# A fitted model's guesses for real and hypothetical materials (not calculations)

Within ML-HSE06, Sb_Pt in BaPt₂S₃ (P4₁2₁2, tetragonal) (remark: further charges may be stable) is found to have a (1−/0) defect level above the top of the valence band of 1.7 eV. Al_Ti in calcium titanium silicate (C2/c, monoclinic) was studied in ML-r2SCAN with HSE06 band edges (remark: further charges may be stable), where its (1−/0) defect level above the top of the valence band equals 1.3 eV. Within ML-r2SCAN+rVV10 with HSE06 band edges, antisite copper on the terbium sublattice in hexagonal Tb<sub>3</sub>CuSiSe<sub>7</sub> (P6<sub>3</sub>, No. 173) (remark: further charges may be stable; 4f levels left out) is found to have a (1−/0) defect level above the top of the valence band of 0.4 eV. Li_Ca in CaSi₇P₁₀ (P1, triclinic) was studied in ML-r2SCAN with HSE06 band edges (remark: further charges may be stable), where its (1−/0) defect level above the top of the valence band equals 0.5 eV.